Rough figures, taken from calculations and perturbed at random.

With exchange and correlation described by approximate r2SCAN, the (−1/−2) double acceptor level above the valence band for Ti on Si's site next to a vacancy of N in β-Si3N4 (P63/m) is 2.88 eV.
The approximate r2SCAN value of the (0/−1) acceptor level above the valence band for the Be_Ga-F_i complex in GaN (remark: Be_Ga–F_i can rearrange into a lower defect) is 1.01 eV.
Applied to N on O's site next to Zr on La's site in hexagonal La2O3 (P-3m1) (remark: the host may rearrange around N_O–Zr_La(+5); N_O–Zr_La(+5) may not be converged), approximate HSE06 gives the (+5/+3) transition level above the valence band as 2.08 eV.
In this work, the (+2/0) transition level above the valence band for the Si_In-H_i complex in CuAu-I ordered InGaAs2 (an ordered alloy) at the approximate r2SCAN level is 0.09 eV.
Going by approximate PBE0, the (−1/−3) transition level above the valence band for the P_Si-V_Hf complex in zircon-type HfSiO4 (remark: P_Si–v_Hf can rearrange into a lower defect) should be 2.7 eV.
At the approximate r2SCAN level, the (−1/−2) double acceptor level above the valence band for La_Ca in fluorite CaF2 (remark: the host may rearrange around La_Ca(-1); the host may rearrange around La_Ca(-2); some electrons of La_Ca(-2) may be the host's own; a lower state of La_Ca(-2) may be missing) is 8.09 eV.
Approximate PBE0 | the F_O-Ta_Hf complex in HfZrO4 (Pc, an ordered alloy) (remark: F_O–Ta_Hf(-6) may not be converged; some electrons of F_O–Ta_Hf(-6) may be the host's own) | (−2/−6) transition level above the valence band | about 5.62 eV
When the B_Be-Li_Be complex in wurtzite BeO (P6_3mc) (remark: some electrons of B_Be–Li_Be(-4) may be the host's own; B_Be–Li_Be(-4) may not be converged; B_Be–Li_Be(-6) can rearrange into a lower defect; some electrons of B_Be–Li_Be(-6) may be the host's own; B_Be–Li_Be(-6) may not be converged) is treated with approximate PBE0, the (−4/−6) transition level above the valence band is 9.69 eV.
Within the approximate r2SCAN approximation, the (−1/−2) double acceptor level above the valence band for F on O's site next to a vacancy of O in Si2N2O (Cmc21) takes the value about 5.01 eV.
In the case of the F_S-Nb_Mo complex in 2H-MoS2 (P6_3/mmc), the (0/−1) acceptor level above the valence band from approximate r2SCAN is about 1.16 eV.
